{"formula": "monoclinic TiEuI₄", "sg": "C2/c", "xc": "ML-r2SCAN+rVV10", "mean electron effective mass [electron masses]": 2.0}
{"formula": "C5H11Br2N3", "sg": "P21", "xc": "ML-r2SCAN+rVV10", "mean electron effective mass [electron masses]": 5}
{"formula": "monoclinic Ba₃WCd₂O₉", "sg": "C2/m", "xc": "ML-r2SCAN+U", "mean electron effective mass [electron masses]": 1.8}
{"formula": "monoclinic Mg₂Ge₂AsP₃", "sg": "C2", "xc": "ML-HSE06 with spin-orbit coupling where it matters, over all directions", "mean electron effective mass [electron masses]": 0.4}
{"formula": "Dy2InAgS3O10", "sg": "C2/m", "xc": "ML-DFT (r2SCAN)", "mean electron effective mass [electron masses]": 1.5}
{"formula": "monoclinic Sn₆H₁₄N₈O₄Ru₂", "sg": "C2/c", "xc": "ML-r2SCAN+rVV10", "mean electron effective mass [electron masses]": 3}
{"formula": "cubic Li₆CdCl₈", "sg": "Fm3̄m", "xc": "ML-DFT (r2SCAN)", "mean electron effective mass [electron masses]": 0.6}
{"formula": "cubic RbAlO₂", "sg": "Fd3̄m", "xc": "ML-DFT (r2SCAN)", "mean electron effective mass [electron masses]": 0.4}
{"formula": "cubic CsAgF₆", "sg": "Pa3̄", "xc": "ML-DFT (r2SCAN)", "mean electron effective mass [electron masses]": 10}
{"formula": "SrMgF4", "sg": "I41/a", "xc": "ML-r2SCAN+U", "mean electron effective mass [electron masses]": 0.5}
{"formula": "orthorhombic K₂ZnHF₃", "sg": "Immm", "xc": "ML-DFT (r2SCAN)", "mean electron effective mass [electron masses]": 0.7}
{"formula": "GdNa2InO4", "sg": "P-3m1", "xc": "ML-DFT (r2SCAN)", "mean electron effective mass [electron masses]": 0.4}
{"formula": "Pt(NH3)2Br2", "sg": "P-1", "xc": "ML-r2SCAN+rVV10", "mean electron effective mass [electron masses]": 1.0}
{"formula": "orthorhombic Sr₇MgZn₈F₃₂", "sg": "Cmc2₁", "xc": "ML-DFT (r2SCAN)", "mean electron effective mass [electron masses]": 0.6}
{"formula": "Ca2GeS4", "sg": "Pnma", "xc": "ML-r2SCAN+rVV10", "mean electron effective mass [electron masses]": 1.1}
{"formula": "tetragonal Mg₈SSe₇", "sg": "P4̄m2", "case": "carriers: electrons", "xc": "ML-HSE06 with spin-orbit coupling where it matters, over all directions", "mean electron effective mass [electron masses]": 0.24}